None of the values below was calculated or measured; each is a machine-learned estimate of what the named method would yield. Some random noise has been added.

The value we adopt for the estimated r2SCAN best-site segregation energy (interface minus semiconductor interior) of In on the Si sublattice at the interface of SiGe(110) with an overlayer of Hf5Si3 (remark: an idealized interface) is -0.8 eV.
Estimated dopant segregation energy (best interface site relative to the semiconductor interior, negative if the interface is preferred) for the Lu5Si3/Si(001) interface with B at an interstitial site (remark: an idealized interface) (estimated r2SCAN): -3.20 eV.
For Pd at an interstitial site at the interface of ZrGe2 on Ge(110) (remark: an idealized interface), the estimated r2SCAN segregation energy per dopant atom is -1.7 eV.
In estimated r2SCAN, the segregation energy (minimum dopant energy over interface sites minus its energy within the semiconductor) associated with one Al atom in an interstitial position where HfGe2 meets Si(110) (remark: an idealized interface) is -2.1 eV.
For the minimum segregation energy (interface minus semiconductor interior, at the most favourable site) of Bi substituting for Si at the buried interface of RuO2 (rutile type)-covered SiGe(110) (remark: an idealized interface), estimated r2SCAN yields about -1.1 eV.
Note that the estimated r2SCAN dopant segregation energy (best interface site relative to the semiconductor interior, negative if the interface is preferred) for C substituting for Si at the interface of Si(110) with an overlayer of PdSn3 (remark: an idealized interface) is -0.4 eV.
For the Al_i defect where ZrGe meets Si(001) (remark: an idealized interface), the estimated r2SCAN energy of segregation (dopant at the optimal interface site minus dopant in the semiconductor) is -3.3 eV.
We report the estimated r2SCAN segregation energy (minimum dopant energy over interface sites minus its energy within the semiconductor) for substitutional B on the Ge site at the interface of Y5Ge3 (Mn5Si3 type) on Ge(111) (remark: an idealized interface) as -0.91 eV.
As for the Te-on-Ge substitution at the buried interface of Y3Si5-covered Ge(001) (remark: an idealized interface), the dopant segregation energy with estimated r2SCAN comes out at -4.10 eV.
[estimated r2SCAN] The segregation energy (minimum dopant energy over interface sites minus its energy within the semiconductor) for As at a site normally held by Si at the junction of CaAl2 and Si(111) (remark: an idealized interface) is about -1.0 eV.
Within the estimated r2SCAN approximation, the segregation energy (minimum dopant energy over interface sites minus its energy within the semiconductor) for an interstitial O atom at the Al (fcc)/Ge(111) interface (remark: an idealized interface) takes the value about -2.4 eV.
Turning to the Tl (hcp)/Ge(001) heterointerface hosting one S atom in an interstitial position (remark: an idealized interface), the estimated r2SCAN dopant segregation energy (best interface site relative to the semiconductor interior, negative if the interface is preferred) amounts to -3.05 eV.
Evaluating the interfacial segregation energy (energy at the preferred interface site, taking the semiconductor interior as zero) for the C_Si substitutional defect at the interface of Si(001) with an overlayer of Ta2Co (remark: an idealized interface) with estimated r2SCAN gives about -0.6 eV.
For a system consisting of Hf at an interstitial site at the plane of contact between ScCu and Si(001) (remark: an idealized interface), the estimated r2SCAN energy of segregation (dopant at the optimal interface site minus dopant in the semiconductor) is about -2.7 eV.
For the best-site segregation energy of In occupying one Ge site at the boundary between Ge(001) and a film of amorphous HfO2 (remark: an idealized interface; a learned potential made the glass), estimated r2SCAN yields -1.2 eV.
Evaluating the energy of segregation (dopant at the optimal interface site minus dopant in the semiconductor) for the Ta interstitial at the buried interface of Lu5Si3-covered Si(001) (remark: an idealized interface) with estimated r2SCAN gives -2.8 eV.
